Surrogate-model predictions

bulk 2H-MoS2, S vacancy beside In on the Mo site
functional: estimated HSE06
binding energy for In_Mo(-1) + v_S(0) + h⁺ → In_Mo–v_S(0): 0.65 eV

AlAs, B on interstitial sites in charge state +3, zinc-blende
functional: ML-predicted HSE06
migration barrier: 1.14 eV

cubic Y2O3, 1NN complex of a single Hf atom replacing Y with a single Zn atom replacing Y
functional: ML-predicted HSE06
remark: shallow levels aren't counted
thermodynamic charge transition level (0/-2) from the valence band: 5.17 eV

rhombohedral perovskite LaAlO3, Sn atom occupying a La site beside Li at a La site
functional: surrogate HSE06
stabilization energy of the pair in Li_La(-1) + Sn_La(+1) → Li_La–Sn_La(0): 0.45 eV

β-Ga2O3, complex of Al at a Ga site and a F atom at an interstitial site
functional: ML-HSE06
remark: shallow levels aren't counted
transition level above valence band (0/-1): 1.37 eV

YF3, Sr in interstitial configuration with charge +2, orthorhombic
functional: ML-estimated r2SCAN
migration barrier: 1.62 eV

rutile TiO2 [P42/mnm], complex of Nb on the Ti site and a Si_Ti substitution
functional: ML-predicted HSE06
E_B (neutral): 0.01 eV

BAs [F-43m], Zr hopping via vacancies, zinc-blende, on B's site, paired with a vacancy of B, charge -4
functional: ML-r2SCAN
hopping barrier for long-range diffusion: 3.74 eV

β-Si3N4, Cr interstitial immediately neighbouring the K_i defect
functional: surrogate HSE06
remark: shallow levels aren't counted
ε(+3/+2) − E_V: 0.8 eV

HfSiO4 [I41/amd], nearest-neighbor pair of a K interstitial and a C_Si substitution
functional: ML-predicted HSE06
remark: shallow levels aren't counted
thermodynamic +1/-1 level above the valence band: 5.11 eV

monoclinic HfO2, Mg-on-Hf substitution with an extra O atom between lattice sites as its nearest neighbour
functional: estimated HSE06
defect-pair binding energy for Mg_Hf(-2) + O_i(0) → Mg_Hf–O_i(-2): 0.6 eV

zinc-blende BN, Ba_B-H_i complex
functional: surrogate HSE06
fixed-charge binding energy (q = -2): 0.09 eV

monoclinic ZrO2, F at an O site next to a N interstitial
functional: estimated HSE06
binding energy (positive if they attract) (F_O(+1) + N_i(+2) → F_O–N_i(+3)): -0.21 eV

GaAs [F-43m], interstitial W diffusion, zinc-blende, charge +4
functional: surrogate HSE06
long-range migration barrier: 2.02 eV

w-AlN, H interstitial beside an As_N substitution
functional: ML-HSE06
binding energy for E_F pinned at mid-gap: 0.55 eV

4H-SiC, K substituting for Si paired with an O atom occupying a C site
functional: ML-estimated HSE06
stabilization energy of the pair in K_Si(-3) + O_C(+1) → K_Si–O_C(-2): 4.06 eV

bulk 2H-WS2, La_W-Ni_i complex
functional: surrogate HSE06
binding energy (attraction positive) for La_W(-1) + Ni_i(+1) → La_W–Ni_i(0): 0.68 eV

antiferrodistortive SrTiO3, Fe occupying one Ti site adjacent to the Sr monovacancy
functional: estimated HSE06
binding energy (positive if they attract) (Fermi level at mid-gap): -0.24 eV

fluorite CaF2, complex of a Cl atom occupying a F site and a Na_i interstitial
functional: ML-predicted HSE06
pair binding energy at total charge +2: -0.19 eV

Al2O3 [C2/m], Sn in interstitial configuration in the +2 charge state, θ-phase
functional: surrogate HSE06
migration enthalpy: 1.2 eV

YOF [R-3m], interstitial N atom [+1], rhombohedral
functional: ML-predicted HSE06
energy barrier for diffusion (excluding formation): 1.62 eV

bixbyite In2O3, As on the O site next to Mg replacing an In atom
functional: surrogate HSE06
reaction energy gain for As_O(+1) + Mg_In(-1) → As_O–Mg_In(0): 0.99 eV

wurtzite ZnO, Mg on Zn's site next to interstitial Ni
functional: ML-estimated HSE06
binding energy evaluated at the valence band's top: -0.02 eV

HfZrO4 [Pc], single B atom replacing Hf adjacent to Hf on the Zr sublattice, an ordered alloy
functional: ML-predicted HSE06
remark: shallow levels aren't counted
position of the +1/0 level above the VBM: 0.82 eV